A fitted model's guesses for real and hypothetical materials:

When Ga2Pt2Te5 (Pm, monoclinic) is calculated with ML-r2SCAN+rVV10, the bulk modulus is 38 GPa.

We ran ML-r2SCAN+rVV10 on Lu2O12Si3Sr3 (Ia-3d, cubic) and found that its bulk modulus is 134 GPa.

We ran ML-r2SCAN+U on MnWO4 (Pnma) and found that its bulk modulus is 62 GPa.

When Sc2TaPd (P4/mmm) is calculated with ML-DFT (r2SCAN), the bulk modulus is 109 GPa.